Estimates, from a fitted model

Columns: ML-estimated energy gap [electron volts]; ML-estimated bulk modulus K [GPa]; ML-estimated thermal conductivity κ [W m⁻¹ K⁻¹]
AgTa0.71Nb0.29O3: 2.9, 160, 1.86
Zn0.49Mn0.51Se: 2.9, 56, 3.86
Cd2Sn8Bi3I9O12: 1.9, 34.0, 0.78
Ca₁.₈₅Sr₀.₁₅SiSe₄: 2.8, 39.7, 1.18
FeSiSrO₄: 3.1, 103, 2.23
VH8N4F: 3.8, 22.4, 2.04
Ce₃Mg₀.₅Si₀.₉₆Ge₀.₀₄S₇: 2.4, 65, 1.11
Yb2MnNiO6: 1.6, 181, 3.03
Cs₃Bi₁.₁₈Sb₀.₈₂Br₉: 2.4, 13.8, 0.240
K₂CdSe₂H₄O₂: 3.1, 19.6, 1.35
Li₂SnB₂Se₆: 2.0, 21.4, 1.75
GaCdTeF: 1.5, 39.6, 1.73
K₃Nb₃Si₃Ag₂O₁₆: 3.3, 85, 1.31
Sm₂SrTe₄: 1.4, 39.7, 1.13
KNdSe₄Sn (No. 4): 2.0, 21.5, 0.81
AgIn0.9Sn0.1O2: 3.0, 128, 3.52